{"formula": "CuHg2AlSe4", "sg": "I-42m", "case": "interstitial H, in the growth that favours it most", "xc": "ML-r²SCAN+rVV10 with HSE06 band edges", "remark": "further charges may be stable", "formation energy with the Fermi level at midgap [eV]": 1.12}
{"formula": "TiNi₄P₂", "sg": "P4₂/mnm", "xc": "ML-PBEsol", "ρ(300 K) [μΩ·cm]": 53}